Estimates, from a fitted model

For each compound: ML-estimated coefficient of linear thermal expansion [10⁻⁶/K]; ML-estimated formation enthalpy [eV/atom]; ML-estimated melting point [K]
Ba<sub>6</sub>Ca<sub>2</sub>Nd<sub>3</sub>P<sub>5</sub>O<sub>25</sub> | 12 -3.38 1966
SbF<sub>5</sub> | 26 -2.26 374
ErBe<sub>13</sub> | 9 -0.18 1899
CaFeGe2O6 | 10 -2.22 1507
Cu1.92O0.99N0.081I0.009 | 2.5 -0.52 1322
GdErPtO5 | 8 -2.70 2070
Cmmm Ru(FeB)2 | 9 -0.25 1718
Ti<sub>3</sub>Si<sub>0.18</sub>Ge<sub>0.82</sub>C<sub>2</sub> (P6<sub>3</sub>/mmc, #194) | 9 -0.91 2480
Fe<sub>7</sub>K<sub>4</sub>Se<sub>24</sub>V<sub>6</sub> (P-1, #2) | 21 -0.74 1038
Sc2S2.88Se0.12 | 11 -2.17 1844
BaAl<sub>2</sub>GeSe<sub>6</sub> | 11 -1.16 1220
K2.46Cs0.54TiF7 | 25 -3.37 887
Ba<sub>0.88</sub>La<sub>0.12</sub>FeO<sub>2.71</sub> | 11 -2.48 1731
LuIr6 | 6.7 -0.28 2563
Ti0.762Zn1.8Al0.2 | 16 -0.29 1354
MoNbMn | 7.5 -0.10 1990
YbFe2In | 16 -0.18 1304
Ce<sub>5</sub>Cr<sub>4</sub> | 13 0.00 900
MoCl<sub>4</sub> | 24 -1.02 557
NaFe<sub>3</sub>P<sub>4</sub>O<sub>12</sub> | 11 -2.25 1188
Tb<sub>3</sub>AuAl<sub>3</sub>Ge<sub>2</sub> (P-62m, #189) | 13 -0.81 1681
Pt<sub>0.4</sub>Au<sub>0.6</sub> | 11 0.02 1473
AuI<sub>3</sub> | 35 -0.06 504
Zr0.6Hf0.4N0.93 | 7.7 -1.96 3335